Machine-learning estimates, not calculations

ML-predicted r²SCAN+rVV10 gives a film of orthorhombic Ru₂Si(010) on tetragonal NiSi₃P₄(102) (remark: this method failed a lab check: work of separation) a work of separation of 3 J/m². ML-predicted r²SCAN+rVV10 gives P21/c Sr2B2O5(001) on Pm-3m Sr3BiN(110) a work of separation of 0.9 J/m². ML-predicted r²SCAN+rVV10 gives a film of monoclinic InTaO₄(110) on orthorhombic NaAlF₄(010) a work of separation of 1 J/m². ML-predicted r²SCAN+rVV10 predicts that a Nb(110)/MgO(110) stack (remark: this method failed a lab check: a work of adhesion's change between two substrates) has a work of separation of 2.1 J/m².